Calculated results with some random noise added

Al2O3, C on O moving with a neighbouring V_O, q = -2, corundum by approximate r2SCAN (remark: At the highest saddle the closed shell isn't the lowest electronic state) => migration energy (in all three dimensions) 5.07 eV
GaSb [F-43m], Be migration by the interstitial mechanism, zinc-blende, charge +2 by approximate r2SCAN (remark: r2SCAN's barrier changed by +0.40 eV from the smaller supercell to the larger, so it may not be converged in the cell's size) => migration barrier (in all three dimensions) 0.36 eV
GaN [P63mc], interstitial Pd atoms carrying total charge 0, wurtzite by approximate r2SCAN => rate-limiting migration barrier (within the (0 0 1) plane) 0.28 eV
zinc-blende ZnSe, interstitial Ni in charge state +1, unpaired electrons: 1 by approximate r2SCAN (remark: The search reached its limit of time before it had tried every likely hop, so a lower path is likelier than usual) => migration energy (in all three dimensions) 0.4 eV